Task: estimate the ML-DFT (r2SCAN) result for a neutral oxygen vacancy defect in Mg3FeO6 [R3, #146] (O-rich).
Answer: formation energy 0.3 eV

Task: estimate the ML-r²SCAN+rVV10 result for a neutral gallium vacancy defect in Ti10GaSb5 [I422, #97] (Ga-rich).
Answer: formation energy 2.6 eV

Task: estimate the ML-DFT (r2SCAN) result for a neutral hafnium vacancy defect in Hf3Sn [P4_2/n, #86] (Hf-rich).
Answer: formation energy 2.3 eV

Task: estimate the ML-DFT (r2SCAN) result for a neutral Se vacancy in Zn4In2Sb2Se3 [P63/mmc] (Se-rich).
Answer: formation energy 3.4 eV

Task: estimate the ML-DFT (r2SCAN) result for a neutral Mn vacancy in Sr6Mn2Fe2O13 [P4/mmm] (Mn-rich).
Answer: formation energy 8.0 eV

Q: What does ML-DFT (r2SCAN) give for a neutral tellurium vacancy defect in Na3Sr5Ge4Ta4Te24 [P4/mmm, #123] (Te-rich)?
A: The formation energy is 0.4 eV.

Q: What does ML-DFT (r2SCAN) give for a neutral arsenic vacancy defect in Mo3SiAs [Cmcm, #63] (As-rich)?
A: The formation energy is 2.2 eV.

Task: estimate the ML-DFT (r2SCAN) result for a neutral francium vacancy defect in Fr3AlTl2Ga2P2S12 [P-1, #2] (Fr-rich).
Answer: formation energy 4.1 eV

Q: What does ML-DFT (r2SCAN) give for a neutral gallium vacancy defect in Ca2GaSbO6 [I4/m, #87] (Ga-rich)?
A: The formation energy is 9.9 eV.

Task: estimate the ML-DFT (r2SCAN) result for a neutral tellurium vacancy defect in Zr2Te [Pnnm, #58] (Te-rich).
Answer: formation energy 4.2 eV

Task: estimate the ML-DFT (r2SCAN) result for a neutral oxygen vacancy defect in SrWO4 [P2_1/c, #14] (O-rich).
Answer: formation energy 5.2 eV

Q: What does ML-DFT (r2SCAN) give for a neutral Ca vacancy in CaZrO3 [P1] (Ca-rich)?
A: The formation energy is 9.7 eV.